| compound | functional | remark | formation energy [eV/atom] |
|---|---|---|---|
| amorphous arsenic-tellurium-selenium (31 at.% As, 57 at.% Te and 12 at.% Se) | ML-r2SCAN+D3 | a learned potential made the glass | 0.1 |
| amorphous La$_{25.1}$Si$_{9.8}$Ti$_{2.6}$O$_{62.5}$ | ML-DFT-r2SCAN | a learned potential made the glass | -3.5 |
| amorphous Si20Te37Se43 | ML-r2SCAN+D3 | a learned potential made the glass | -0.2 |
| amorphous Y49Si41La10 oxide | ML-DFT-r2SCAN | a learned potential made the glass | -3.5 |
| amorphous Si$_{31.5}$Sr$_{7.4}$O$_{42.8}$N$_{18.3}$ | ML-DFT-r2SCAN | a learned potential made the glass | -2.4 |
| amorphous As83Ta17 oxynitride with 23% N | ML-DFT-r2SCAN | a learned potential made the glass | -1.7 |
| amorphous Si$_{16}$Ta$_{13.4}$Mg$_{7.8}$O$_{42.1}$N$_{20.7}$ | ML-DFT-r2SCAN | a learned potential made the glass | -2.2 |
| amorphous Si$_{31.9}$Y$_{1.7}$O$_{66.4}$ | ML-DFT-r2SCAN | a learned potential made the glass | -3.0 |
| amorphous Si$_{22.4}$La$_{13.1}$O$_{64.5}$ | ML-DFT-r2SCAN | a learned potential made the glass | -3.2 |
| amorphous Si$_{26.5}$Sc$_{7.2}$La$_{2.5}$O$_{56.1}$N$_{7.7}$ | ML-DFT-r2SCAN | a learned potential made the glass | -2.9 |
| amorphous Sc48S29Pt23 oxide | ML-DFT-r2SCAN | a learned potential made the glass | -2.7 |
| amorphous Mg$_{24.1}$Al$_{13.6}$Sr$_{5.5}$Si$_{2.3}$O$_{54.5}$ | ML-DFT-r2SCAN | a learned potential made the glass | -3.0 |
| amorphous gallium-arsenic-tellurium-selenium (13 at.% Ga, 7 at.% As, 71 at.% Te and 9 at.% Se) | ML-r2SCAN+D3 | a learned potential made the glass | 0.0 |
| amorphous Si$_{17.9}$La$_{11.7}$Ta$_{4.8}$O$_{65.5}$ | ML-DFT-r2SCAN | a learned potential made the glass | -3.2 |
| amorphous arsenic-tellurium-selenium (9 at.% As, 13 at.% Te and 78 at.% Se) | ML-r2SCAN+D3 | a learned potential made the glass | 0.1 |
| amorphous germanium-antimony-selenium (28 at.% Ge, 20 at.% Sb and 52 at.% Se) | ML-r2SCAN+D3 | a learned potential made the glass | -0.1 |